Rough figures, taken from calculations and perturbed at random

Formula & Space group & Case & Theory & Binding energy (positive if they attract) (Fermi level at mid-gap) [eV] \\
\hline
monoclinic HfO2 & P21/c & C on O's site next to Ti on Hf's site & approximate HSE06 & 1.61 \\